Surrogate-model predictions

a CuAu₃(100)/LaRu₂(100) junction was studied in ML-predicted r2SCAN+rVV10, where its interface separation energy equals 3.21 J m⁻².
Within ML-predicted r2SCAN+rVV10, an Y₅Ge₃(10-10)/V₂GaC(10-10) junction is found to have an interface separation energy of 2.06 J m⁻².